| crystal | space group | method | electron effective mass [m₀] |
|---|---|---|---|
| Ag2 O16 Te3 Ti3 | C2 | ML-r2SCAN | 0.82 |
| thallium cadmium molybdenum fluoride (TlCdMoF6) | P-31c | ML-r2SCAN+U | 0.66 |
| Mg1 N2 O4 Ti3 | P1 | ML-r2SCAN+U | 1.83 |
| As3 Ba5 O13 | Pnma | ML-r2SCAN | 11.2 |